Estimated by a model fitted to DFT

When a nearest-neighbor pair of a K_i interstitial and P at a Ge site in zinc-blende SiGe in F-43m (an ordered alloy) is calculated with surrogate HSE06, the binding energy (attraction positive) for P_Ge(+1) + K_i(+1) → P_Ge–K_i(+2) is -0.35 eV. We ran ML-predicted DFT-HSE06 on an interstitial vanadium atom paired with a substitutional Mo dopant in c-Si and found that its binding energy of the complex (neutral pair from neutral constituents, isolated defects minus complex) is 1.02 eV. We ran surrogate HSE06 on Re on Mg's site next to interstitial K in rock-salt MgO and found that its E_B (neutral) is 1.38 eV. When the Ba_Si-Ge_Si pair in α-quartz SiO2 is calculated with ML-HSE06 (remark: shallow levels aren't counted), the transition level above valence band (0/-1) is 2.73 eV. When a nearest-neighbor pair of substitutional S on the O sublattice and Ag at a Zr site in monoclinic ZrO2 is calculated with surrogate HSE06, the binding energy (positive if they attract) (Ag_Zr(-1) + S_O(+6) → Ag_Zr–S_O(+5)) is 3.89 eV. When the Mo-on-Ga substitution adjacent to the O interstitial in monoclinic Ga2O3 is calculated with ML-estimated HSE06 (remark: shallow levels aren't counted), the (0/-1) level measured from the valence band maximum is 3.08 eV. We ran estimated HSE06 on the N_O-Nb_In complex in cubic In2O3 (remark: shallow levels aren't counted) and found that its thermodynamic charge transition level (+5/+3) from the valence band is 0.67 eV. When the 1NN complex of interstitial H with a single Sn atom replacing Hf in HfO2 in Pca21 is calculated with ML-HSE06 (remark: shallow levels aren't counted), the transition level above valence band (-1/-3) is 4.73 eV.